Estimates, from a fitted model

# ML-estimated elastic constant C44 [GPa]; ML-estimated melting point [K]; ML-estimated energy of formation [eV/atom]
Fe₀.₅₅Ni₀.₄₅ = 107 1521 -0.04
AsBi = 25.2 716 -0.04
OSeZr = 54 1999 -2.68
La3Co29Si4N10 = 97 1599 -0.42
N₂Tb = 60 1978 -1.11
Nd2AlCuPt2 = 37.6 1557 -0.90
Dy₂O₇Zr₂ = 92 2547 -3.83
Cl₅HReSr = 10.6 669 -1.49